Q: What does ML-r2SCAN meta-GGA give for K5Hf2F13 [P21/m]?
A: The average electron effective mass is 0.66 m0.

Q: What does ML-r2SCAN with HSE06 band edges give for V(Mo) in rubidium molybdenum oxide (Rb₂MoO₄) [Fd3̄m] (remark: further charges may be stable)?
A: The (0/+) level relative to the valence band maximum is 2.85 eV.

Q: What does ML-r2SCAN meta-GGA give for magnesium tantalum zinc nitride (Mg₂Ta₂Zn₇N₁₀) [Pbcn]?
A: The ε_elec from r2SCAN is 6.72.

Q: What does ML-r2SCAN meta-GGA give for intermetallic Rh₅Ir₄ [I4/mmm]?
A: The E_f is -0.01 eV per atom.